Estimates, from a fitted model

compound | ML-estimated atomic volume [Å^3]
Au2Al7Nb3 | 16.1
FeMnLu2O6 | 11.5
RbLa2Au4 | 27
Co2TbBSb2O10 | 11.4
InIr2Ta4 | 17.2
In2Co2Se7 | 22
ZrH7CAl4F5 | 9.7
Au3Pb2K3Se8 | 28
Rb2Pt0.03Pd0.97Cl6 | 27
CsSb3 | 43
Fe2S3O8 (P63mc, no. 186) | 13.5
Ti0.75Ge0.25O2 | 10.6
GaInSc2S4 | 21
Pr3Li4S4 | 19.8
Sc2Sr2Ge4O13 | 13.3
Tm3Co29Si4Ge10 | 12.6
Ca0.38Sr0.31Ba0.2976Cu0.0124F2 | 16.0
CoLuGe2 | 16.9
SnP1.96As0.04S6 | 23
SrH8C10I3O2 | 15.4
ScRh3P | 14.3
Tm2MoPbSe2S6 | 24
Sn2Rb2O5 | 17.1
Mo3Dy2O12 | 15.2